Rough figures, taken from calculations and perturbed at random.

In approximate r²SCAN with HSE06 band edges, the hole barrier associated with AuSb₂/AlN(0001) (remark: this method failed its lab check) is 3.8 eV.
The table lists the approximate r²SCAN+rVV10 with HSE06 band edges hole barrier for monolayer GeS contacted by VTe₂ (remark: this method failed a lab check: a barrier's change between two contacts, against spectra) as 0.86 eV.
For a system consisting of BiNi on amorphous HfO2 (remark: a learned potential made the glass; doubtful), the approximate r²SCAN with HSE06 band edges hole barrier is about 3.45 eV.
Density functional theory with approximate r²SCAN with HSE06 band edges puts the hole barrier for Hf/InAlP₂(110) (remark: this method failed a lab check: a barrier's change between two contacts on one III–V crystal; this method failed a lab check: a barrier's change between two nitrides or other such compounds on Si or Ge) at about 1.87 eV.
